Surrogate-model predictions

Pbca PdSe2(001) on P-43n Ag3PO4(110); ML-estimated r²SCAN+rVV10; work of separation per unit area 0.7 J/m²
monoclinic NbSb2(20-1)/trigonal Ta2C(01-11) stack; ML-estimated r²SCAN+rVV10; work of separation per unit area 2.5 J/m²